| crystal | space group | functional | result |
|---|---|---|---|
| tetragonal Fe2Co4Mg2C | I4/mmm, No. 139 | ML-r²SCAN | wavelength (dip in reflectance) 446 nm |
| orthorhombic BaCd4Si2Te3S6 | Pmn21, No. 31 | ML-r2SCAN+rVV10 and r2SCAN | largest shear thickness coupling k2 3.7 % |